ML estimates for possibly hypothetical materials (not first-principles results)

| compound | functional | remark | n-type SBH [eV] |
|---|---|---|---|
| cubic YNiBi(110) covered by tetragonal TaAs(103) | ML-r2SCAN+rVV10 with HSE06 band edges | this method failed a lab check | 0.13 |
| tetragonal Sr₃Ti₂O₇(001) covered by hexagonal NiSb(10-10) | ML-r2SCAN+rVV10 with HSE06 band edges | this method failed a lab check | 1.85 |
| rhombohedral Ba₃As₂O₈(0001) covered by Cu3Au-type NbIr₃(111) | ML-r2SCAN+rVV10 with HSE06 band edges | this method failed a lab check | 1.67 |
| Fm-3m YSe(100) on Cmce BaB2Se6(001) | ML-r2SCAN+rVV10 with HSE06 band edges | this method failed a lab check | 0.86 |